Calculated results with some random noise added

The hafnium vacancy beside a niobium atom occupying a hafnium site in monoclinic HfO2 in P21/c was studied in approximate HSE06 (remark: Nb_Hf–v_Hf(-4) may not be converged; Nb_Hf–v_Hf(-5) may not be converged; Nb_Hf–v_Hf can rearrange into a lower defect; at or just beyond a band edge in HSE06), where its -4/-5 transition level relative to the CBM (downward) equals -0.08 eV.